## LaGd3Ge4O14 (space group R-3m)
ML-r2SCAN, with HSE06's ε∞ results
static dielectric constant: 20.1

## BeLa2Sb2 (space group P4/mbm), (100) surface
ML-RPBE results
adsorption energy of OH by RPBE: -2.04 eV

## crystalline MoSrNb2 deposited on ZrO2
ML-r2SCAN results
remark: a learned potential made the glass
unrelaxed work of separation: 3.32 J/m²

## MnV2CuO7 (space group P1), (101) surface
ML-r2SCAN results
ionization potential: 6.29 eV

## Ag6AsS5I (space group Cc)
ML-HSE06 results
estimated band gap: 1.52 eV

## MnAlInNiAs4 (space group I-42d)
ML-r2SCAN results
bulk modulus: 72 GPa

## Zr3Ge2 (space group C2/m)
ML-r2SCAN results
bulk modulus: 131 GPa

## Ti4MnIn2Al (space group P4/mmm)
ML-r2SCAN results
formation energy: -0.24 eV/atom

## orthorhombic Ag2SO4(111)/hexagonal AlN(11-20) junction
ML-r2SCAN+rVV10 results
remark: this method failed a lab check
work of separation: 1.50 J/m²

## cubic ScPd3(100)/pyrochlore Bi2Ir2O7(111) junction
ML-r2SCAN+rVV10 results
remark: this method failed a lab check
work of separation: 3.13 J/m²

## Na3LaS3 (space group R-3)
ML-r2SCAN results
formation energy: -1.77 eV/atom

## Cs20Sn3GeAs8P4 (space group P21/m), temperature: 300
ML-r2SCAN+rVV10 results
mean lattice thermal conductivity with one isotope of each element at 300 K by the Boltzmann equation in r2SCAN: 0.269 W/(m K)

## Be2AsN3 (space group Cmc21)
ML-HSE06 with spin-orbit coupling where it matters, over all directions results
electron effective mass: 0.50 m_e

## hexagonal VP(10-10)/orthorhombic CuTe(001) junction
ML-r2SCAN+rVV10 results
remark: this method failed a lab check
work of separation: 0.44 J/m²

## Nb5GaNi3Sb12Mo (space group R-3)
ML-LDA results
formation energy: -0.22 eV/atom

## Ti5Zn2In (001) (space group P4/nmm)
ML-PBEsol results
work function: 4.21 eV

## glassy P2O5-TiO2 (47.1 mol% P2O5, balance TiO2)
ML-r2SCAN+rVV10 results
remark: a learned potential made the glass
density: 2.96 g/cm³

## Hg0.1875Cd0.8125S0.875Te0.125–AlAs0.125Sb0.875 heterointerface on a (001) GaSb substrate
ML-HSE06 + spin-orbit coupling results
remark: this method failed a lab check
electron barrier from the first layer into the second: 1.28 eV

## C18H18Br2N2O2 (space group P-1)
ML-r2SCAN+rVV10 results
hole mass: 6.7 m_e

## In0.375Al0.375Ga0.25P–In0.5Al0.5P heterointerface on a (001) GaAs substrate
ML-HSE06 + spin-orbit coupling results
remark: this method failed a lab check
electron barrier from the first layer into the second: -0.01 eV

## Ac3Sn2C3N6F7 (100) (space group Cmcm)
ML-r2SCAN results
ionization potential: 5.78 eV

## Ti8Al3 (space group C2/m), interchange of one Al atom and one Ti atom, charge: 0
ML-r2SCAN results
energy to exchange two nearby atoms: 0.38 eV

## glassy Si0.71Ta0.21Ti0.08OxNy (N/(N+O) = 0.22)
ML-r2SCAN results
remark: a learned potential made the glass
estimated gap with tail states: 2.34 eV

## ScO(OH) (scandium oxyhydroxide) (space group P21/m)
ML-r2SCAN results
estimated band gap: 4.74 eV

## Zn2CuTeO6 (space group P21/c)
ML-r2SCAN results
formation energy: -1.23 eV/atom

## Bi2RuSe2OCl4 (space group P-1)
ML-r2SCAN+rVV10 results
hole mass: 2.04 m_e

## trigonal HfSe2(0001) covered by hexagonal Tm(0001)
ML-r2SCAN+rVV10 with HSE06 band edges results
remark: this method failed a lab check; 4f levels left out
electron barrier: 0.15 eV

## Cd(0001)/TiO2-terminated SrTiO3(001) interface
ML-r2SCAN+rVV10 with HSE06 band edges results
electron barrier: 0.18 eV

## 1L PtS2 supported on Td-MoTe2
ML-r2SCAN+rVV10 with HSE06 band edges results
remark: this method failed a lab check
electron barrier: 0.71 eV

## In2Ti4N3 (space group R-3m)
ML-r2SCAN, from the Fermi surface results
mean plasma frequency: 3.53 eV

## largely disordered Zr3Cr deposited on HfO2
ML-r2SCAN results
remark: a learned potential made the glass
unrelaxed work of separation: 3.93 J/m²

## ordered BeTe0.75Se0.25 (space group P-4m2), Mg-on-Be substitution
ML-HSE06 results
remark: further charges may be stable
transition level above valence band (0/-1): 2.79 eV